Neural-network predictions for possibly hypothetical materials (not first-principles results).

formula, space group, system, method, remark, result
Y2Si2O7, P21/c, (10-2) surface, ML-RPBE, -, RPBE-calculated nitrogen adsorption energy ΔE_N* 2.66 eV
Cl4F2N3Nb4Zr2, "C2/m, #12", (11-1) face, ML-r²SCAN+D4, -, work function φ 3.92 eV
Li3Mg2NpS6, "C2/m, #12", -, ML-r²SCAN, -, electronic dielectric permittivity εel (r2SCAN meta-GGA) 6.01
ZnO (000-1)/ZrRuSi interface, -, -, ML-r²SCAN, -, interfacial energy per unit area (γ_int) -2.55 J m⁻²
GaN (000-1)/PtPb4 interface, -, -, ML-r²SCAN with HSE06 band edges, this method failed a lab check, barrier height ΦBn 2.05 eV
Ga2S4Sb, "P4/nnc, #126", "Br incorporated on the S sublattice, in the growth that favours it most", ML-r²SCAN+rVV10 with HSE06 band edges, further charges may be stable, midgap formation energy 0.96 eV
kesterite Cu2MgSe4Sn, -, Cu antisite on the Mg site, ML-DD-RSH-CAM, further charges may be stable, ε(0/-) − Ev 0.83 eV
KO4PaV, "Imma, #74", -, ML-r²SCAN+U and HSE06, -, high-frequency relative permittivity 3.68
Pu3Si2, "P2_1/c, #14", (11-1) face, ML-r²SCAN, -, surface energy σ 1.14 J m⁻²
a-SiO2/a-HfO2 interface with B–Sc oxide interlayer (cation ratio 75:25), -, -, ML-r²SCAN, a learned potential made the glass; this method failed a lab check; the HfO2 is largely crystalline, ΔVt -0.187 V
amorphous Zn44Y26W16Sn14 oxide, -, -, ML-r²SCAN with HSE06's shift, a learned potential made the glass; this method failed a lab check, predicted Tauc gap energy ET 3.84 eV
GaN (0001)/Nb3Ir interface, -, -, ML-r²SCAN with HSE06 band edges, this method failed a lab check, barrier height ΦBn 0.65 eV
amorphous Si79Al21 oxynitride with 15% N, -, -, ML-r²SCAN+rVV10, a learned potential made the glass, Young's modulus of elasticity 99 GPa
Na4La3Tl9Ge4Te12, C2/m, -, ML-r²SCAN+rVV10, -, G 14.2 GPa
P6/mmm TiB2(0001) on Pm-3m CsPbF3(110), -, -, ML-r²SCAN+rVV10 with HSE06 band edges, this method failed a lab check, barrier height ΦBn 1.65 eV
I41/amd WB(001) on F-43m GaSb(110), -, -, ML-r²SCAN+rVV10 with HSE06 band edges, this method failed a lab check, barrier height ΦBn 0.23 eV
C15H17N3O, "P-1, #2", -, ML-r²SCAN, -, valence-band hole effective mass 9.3 m_0
RbHfAsS, P21/m, -, ML-r²SCAN, -, valence-band hole effective mass 0.46 m_0
Ca2O6PtSn, "P2_1/c, #14", H interstitial, ML-r²SCAN with HSE06 band edges, further charges may be stable, ε(+/0) − Ev 2.13 eV
CaLa4Mg, "P4/mmm, #123", "Ca–Mg exchange defect, charge: 0", ML-r²SCAN, -, site-exchange energy for two neighboring atoms 0.19 eV
Ir in Al at 500 K, -, -, ML-r²SCAN, -, grain boundary segregation free energy -0.63 eV
Cu2HgO2Se2Si, "C2, #5", (22-1) face, ML-r²SCAN, -, surface energy σ 0.35 J m⁻²
NH4Tb(C2O4)2, P-1, -, ML-r²SCAN+rVV10, -, valence-band hole effective mass 8.5 m_0
Hf3Zr3Mn4Cu4Si4, P-62m, -, ML-r²SCAN, -, Drude plasma frequency 1.84 eV